Li3Tb3Se4S2 (space group C2, monoclinic), (100) surface, from the bulk band edges by ML-HSE06 (remark: 4f levels left out) => IP 5.70 eV
TlPN2 (space group R-3m), (0001) surface, from the bulk band edges by ML-r2SCAN+rVV10 => IP 3.97 eV
Sr2Zn2B6O13 (space group P-1), (001) surface, from the bulk band edges by ML-r²SCAN => IP 6.64 eV
Na2ZnSnS4 (space group I-4), (110) surface, from the bulk band edges by ML-HSE06 => IP 6.49 eV
Rb2ZrO3 (rubidium zirconium oxide) (space group Cmcm, orthorhombic), (130) surface, from the bulk band edges by ML-r2SCAN+U => IP 4.21 eV
Ca3AlP3 (calcium aluminum phosphide) (space group Pnma, orthorhombic), (001) surface, from the bulk band edges by ML-r²SCAN => IP 2.63 eV
Ba3Hf2S7 (space group I4/mmm), (103) surface, from the bulk band edges by ML-r2SCAN+rVV10 => IP 5.32 eV
CaSiAs2S6 (space group P21/c, monoclinic), (010) surface, from the bulk band edges by ML-HSE06 => IP 6.66 eV
KNbF6 (space group R-3), (0001) surface, from the bulk band edges by ML-HSE06 => IP 11.00 eV
K2LiAlF6 (space group R-3m), (01-18) surface, from the bulk band edges by ML-HSE06 => IP 9.72 eV
Li2MnW2O8 (lithium manganese tungsten oxide) (space group P-1, triclinic), (001) surface, from the bulk band edges by ML-r2SCAN+U => IP 5.99 eV
BaTi2F10 (space group C2/c), (100) surface, from the bulk band edges by ML-HSE06 => IP 10.99 eV